These calculated values have been blurred a little, so none is exact.

For gold hopping between interstitial positions in rhombohedral yttrium oxyfluoride (YOF) (R3̄m, no. 166, rhombohedral, q = -1) (remark: In r2SCAN a form with the displaced host atom further from the guest, or the host further rearranged, lies up to 0.4 eV below the lowest compact form), we find the approximate r²SCAN migration barrier in the (0 0 1) plane to be about 0.70 eV.
Method: approximate r²SCAN+rVV10 with HSE06 band edges; property: conduction band lineup (WTe₂ measured from Mo₀.₂₅W₀.₇₅Te₂); structure: WTe2 on Mo0.25W0.75Te2; value: 0.09 eV.
Applied to the interface of In0.25Ga0.75As on GaAs(001), approximate r²SCAN gives the conduction band lineup (In₀.₂₅Ga₀.₇₅As measured from GaAs) as about -0.21 eV.
Density functional theory with approximate HSE06 (Ansatz, unrelaxed) puts the change in electron Schottky barrier height for the arsenic interstitial at site 3 (2 Ti and 6 Si neighbours) in an amorphous Ti₀.₅₀Si₀.₅₀ contact layer on silicon (sample 6) at about -0.04 eV.
For the Hf_In–V_Ga complex in monoclinic IGZO (InGaZnO₄) (P2/m, no. 10, long-range-ordered alloy) (remark: the host may rearrange around Hf_In–v_Ga(+1); Hf_In–v_Ga can rearrange into a lower defect), the approximate r²SCAN metastable (0/+) level relative to the valence band maximum is 0.5 eV.
For Pb in place of Ge or Si at the interface of Ge on Si0.25Ge0.75(001) (0.79×10¹⁴ per cm²) (remark: the alloy is an ordered stand-in), we find the approximate r²SCAN segregation energy from bulk Ge to be 0.05 eV.
Method: approximate r²SCAN+rVV10 with HSE06 band edges; property: conduction band lineup (WSeS measured from ZrSe₃); structure: monolayer WSeS stacked on monolayer ZrSe₃; value: about 0.3 eV.
The conduction band lineup (Ba₃W₂O₉ measured from PrAlO₃) obtained with approximate r²SCAN+rVV10 with HSE06 band edges for R-3c Ba3W2O9(11-23) on R-3c PrAlO3(11-20) (remark: 4f levels left out) is -1.08 eV.
The (3-/-) level's depth below the conduction band minimum that approximate HSE assigns to the Ta_Hf–V_Zr complex in monoclinic HZO (HfZrO₄) (Pc, no. 7, long-range-ordered alloy) (remark: Ta_Hf–v_Zr can rearrange into a lower defect) is 3.95 eV.
With approximate r²SCAN, the upper bound to the energy barrier for migration in three dimensions for Pd migration by the interstitial mechanism in SiO2 (P3221, α-quartz, charge +1, unpaired electrons: 1) is 1.4 eV.
What does approximate r²SCAN give for the (0/+) level relative to the valence band maximum of the La_Zr–Y_Zr complex in monoclinic HZO (HfZrO₄) (Pc, no. 7, long-range-ordered alloy) (remark: the host may rearrange around La_Zr–Y_Zr(+1))? about -0.05 eV.
The pair binding energy for Zr_La⁺ + V_La⁰ → (Zr_La-V_La)⁺ (positive if bound) that approximate HSE assigns to the Zr_La–V_La complex in hexagonal lanthanum oxide (remark: the host may rearrange around Zr_La–v_La(+1); the host may rearrange around v_La(0)) is about 0.36 eV.
If you need the pair binding energy for Hᵢ⁺ + Hᵢ⁺ + h⁺ → (Hᵢ-Hᵢ)³⁺ (positive if bound) for the Hᵢ–Hᵢ complex in sapphire (alumina) (remark: a lower state of H_i–H_i(+3) may be missing), approximate HSE gives 0.29 eV.
Question: For vacancy-assisted diffusion of substitutional molybdenum on rhodium sites in rhodium (Rh), what is the vacancy formation energy E_f in approximate r²SCAN? Answer: about 1.36 eV.
Method: approximate r²SCAN; property: vacancy–solute binding energy (positive values indicate attraction); structure: Cr migration by the vacancy mechanism in Ti (P63/mmc, hcp, on Ti's site, paired with a vacancy of Ti); value: about 0.1 eV.
The pair binding energy for neutral defects (positive if bound) obtained with approximate HSE for the Pt_Si–Zn_Si complex in silicon (Si) is 2.47 eV.
With exchange and correlation described by approximate r²SCAN, the maximum saddle-point energy of jumps in which the solute moves for vacancy-assisted diffusion of substitutional fluorine on oxygen sites in cubic yttrium oxide (Y₂O₃) (Ia3̄, no. 206, bixbyite, q = +3) (remark: The guest and the vacancy have formal charges of one sign, so they may repel, and be kept together only by the definition) is 1.16 eV.
The entry for the interface of germanium grown on (111) silicon records the approximate HSE conduction band lineup (Ge measured from Si) as 0.53 eV.
